Estimates from a network trained on simulations.

Task: estimate the ML-r²SCAN with HSE06's shift result for amorphous Al64Ba36 oxide (remark: a learned potential made the glass; this method failed a lab check).
Answer: predicted E$_g$ (Tauc) 5.2 eV

Q: What does ML-r2SCAN give for Hf in Au at 600 K?
A: The grain boundary segregation free energy is -0.2 eV.

Task: estimate the ML-r2SCAN result for crystalline Ir$_3$Ru/amorphous HfSiO$_4$ (remark: a learned potential made the glass; this method failed a lab check).
Answer: WF_eff 5.3 eV

Q: What does ML-r²SCAN+rVV10 give for monolayer α-In$_2$Se$_3$ (tetrahedral In down) in contact with Pb (100)?
A: The rigid work of separation is 0.3 J/m^2.